Estimates, from a fitted model

Columns: ML-estimated second-order elastic constant C11 [GPa]; ML-estimated shear modulus [GPa]
Zn0.44Co2.56O4, 316 81
F2, 6.3 3.52
VGe2, 260 107
RbCr2, 48.8 10.6
SmGa, 107 39.7
Nb0.74Mo0.26, 287 48.9
CsCuF3, 48.8 16.4
RbBiBr4, 23.5 5.8
Nb0.34Ni0.66 (Im-3m), 256 74
Na0.8K0.2Cl, 47.7 13.4
Au0.79Nb0.21, 224 39.6
Cd2Ge, 90 25.9
Hf0.92Nd0.08C0.94, 468 175
Zn0.41Si0.59, 129 43.6
LiBrO3 (P2_13), 64 19.4
Al0.8Fe0.0632Co6.2568W0.88, 279 101